Machine-learning estimates for known or invented materials (not first-principles results)

## NaTi₃N₄(0001) surface (space group No. 164)
an ML model of the study of adsorption in HSE06 (starting from r2SCAN's structures) results
DFT-HSE06 adsorption energy of atomic hydrogen: -0.29 eV

## Au2CuAl (space group P4/mmm), (212) surface
ML-RPBE results
E_ads(O) from RPBE: -0.13 eV

## Mn₃Si₂Te₆(0001) surface (space group No. 163)
ML-RPBE results
E_ads(H) from RPBE: 0.76 eV

## CaSrSe3 (space group C2/m), (001) surface
ML-RPBE results
CO adsorption energy (RPBE): -0.25 eV

## TiTa₃C(010) surface (space group No. 11)
ML-RPBE results
E_ads(N) from RPBE: -2.76 eV

## U₃(BO₃)₂Cl₁₂(022̄1) surface (space group No. 148)
ML-r2SCAN results
Ead of F using r²SCAN: 0.99 eV

## CaRh₆B₄(202̄3) surface (space group No. 191)
ML-RPBE results
E_ads(H) from RPBE: -0.61 eV

## Ti₉O₂As₄(011̄2) surface (space group No. 165)
ML-RPBE results
E_ads(H) from RPBE: -1.03 eV

## GaSn2Ge2 (space group I41/amd), (101) surface
ML-r2SCAN results
Ead of F using r²SCAN: -1.01 eV

## Mg₂Pd₂Ti(111) surface (space group No. 127)
an ML model of the study of adsorption in HSE06 (starting from r2SCAN's structures) results
DFT-HSE06 adsorption energy of atomic fluorine: -2.35 eV

## Sm2Pt6P3 (space group I41/amd), (100) surface
ML-RPBE results
E_ads(S) from RPBE: -1.46 eV

## MgPtGe (space group Pnma), (101) surface
ML-RPBE results
CO adsorption energy (RPBE): -0.68 eV

## CoZn₃(0001) surface (space group No. 166)
ML-r2SCAN results
NH₃ adsorption energy (r2SCAN): -0.62 eV

## V₄Pd₂C₃(113̄) surface (space group No. 12)
ML-RPBE results
E_ads(N) from RPBE: -1.02 eV

## Zr₃Ru₂Zn₃(101̄0) surface (space group No. 189)
an ML model of the study of adsorption in HSE06+D4 (starting from r2SCAN's structures) results
HSE06-D4 adsorption energy of CO: -2.37 eV

## ThCu₅(0001) surface (space group No. 191)
ML-RPBE results
E_ads(C) from RPBE: 2.60 eV

## MnY₂Se₄(010) surface (space group No. 12)
ML-RPBE results
E_ads(H) from RPBE: 0.83 eV

## Ba3AgSn3 (space group C2/m), (100) surface
ML-RPBE results
E_ads(C) from RPBE: 3.66 eV

## Na₈PdGa(102) surface (space group No. 129)
ML-r2SCAN results
NH₃ adsorption energy (r2SCAN): -0.48 eV

## MgTa₂Sn₃(0001) surface (space group No. 164)
ML-RPBE results
E_ads(H) from RPBE: 0.00 eV

## VW3 (space group Fm-3m), (110) surface
an ML model of the study of adsorption in HSE06+D4 (starting from r2SCAN's structures) results
ΔE_Cl* (HSE06+D4): -2.33 eV

## ThIrSb(100) surface (space group No. 216)
ML-r2SCAN results
Ead of N using r²SCAN: -0.37 eV

## LaSmO₃(100) surface (space group No. 62)
ML-r2SCAN results
HCOO adsorption energy (r2SCAN): -1.15 eV

## ordered AgGa₀.₅Al₀.₅S₂(100) surface (space group No. 82)
ML-BEEF-vdW, on RPBE's structures results
energy of adsorption Ead of chlorine at the BEEF-vdW level: -0.77 eV